Within ML-r2SCAN, the Mn1 Nb1 Se4 (20-1) surface (C2/m, #12) is found to have a surface energy of 0.10 J/m².
Within ML-r2SCAN+rVV10, the (2-1-13) surface of NaLiTi4Se6 (R3) is found to have a surface energy of 0.75 J/m².
Within ML-r2SCAN, the (010) surface of Zn2BeTe3 (Cc) is found to have a surface energy of 0.35 J/m².
the Cu2 Ge1 Pt1 (10-13) surface (P63/mmc, #194) was studied in ML-r2SCAN, where its surface energy equals 1.17 J/m².
the In1 O6 Pa1 Sr2 (01-12) surface (R-3, #148) was studied in ML-r2SCAN, where its surface energy equals 1.10 J/m².
the Nb1 Si2 Sr4 (211) surface (P42/mnm, #136) was studied in ML-r2SCAN, where its surface energy equals 0.62 J/m².
Within ML-PBEsol, the Ge4 Ni7 Y3 (11-1) surface (C2/m, #12) is found to have a surface energy of 1.60 J/m².
The (111) surface of CrGa6V (P4/mmm) was studied in ML-r2SCAN, where its surface energy equals 1.04 J/m².
the Ga2 Ge1 Y5 (010) surface (Cmcm, #63) was studied in ML-r2SCAN+rVV10, where its surface energy equals 1.13 J/m².
The (211) surface of KLiGa2InSb7 (Pmn21) was studied in ML-r2SCAN+rVV10, where its surface energy equals 0.56 J/m².
Within ML-r2SCAN+rVV10, the (10-10) surface of MgAl5 (P6/mmm) is found to have a surface energy of 0.94 J/m².
Within ML-r2SCAN, the N2 S1 Zr2 (0001) surface (P63/mmc, #194) is found to have a surface energy of 1.19 J/m².
Within ML-r2SCAN, the (010) surface of La4Ce5Mn2N12 (Pm) is found to have a surface energy of 1.18 J/m².
Within ML-r2SCAN+rVV10, the K2 Np1 S6 Y2 (110) surface (C2/m, #12) is found to have a surface energy of 0.60 J/m².
Within ML-r2SCAN, the As2 Sc5 Se2 Tl2 Y1 (101) surface (I4mm, #107) is found to have a surface energy of 0.91 J/m².
The (021) surface of Rh2BAs7F24 (Pm) was studied in ML-r2SCAN+rVV10, where its surface energy equals 0.16 J/m².
Within ML-r2SCAN+rVV10, the (001) surface of SnBrCl (Pnma) is found to have a surface energy of 0.20 J/m².
Within ML-r2SCAN, the Au1 Mn1 Rh1 (031) surface (Imm2, #44) is found to have a surface energy of 1.59 J/m².
the Ba6 In6 Sn11 (11-20) surface (R-3c, #167) was studied in ML-r2SCAN, where its surface energy equals 0.52 J/m².
the Ba1 Mn1 Se2 (010) surface (P21/c, #14) was studied in ML-r2SCAN+rVV10, where its surface energy equals 0.61 J/m².
Within ML-r2SCAN+rVV10, the Br1 O3 (10-3) surface (P-1, #2) is found to have a surface energy of 0.16 J/m².
the C15 Sb6 Zr7 (001) surface (C2/m, #12) was studied in ML-r2SCAN, where its surface energy equals 0.08 J/m².
the Cl1 F3 Ge1 (041) surface (Cmc21, #36) was studied in ML-r2SCAN+rVV10, where its surface energy equals 0.09 J/m².
Within ML-r2SCAN+rVV10, the Co14 Ir1 Ni1 (115) surface (P4/mmm, #123) is found to have a surface energy of 2.64 J/m².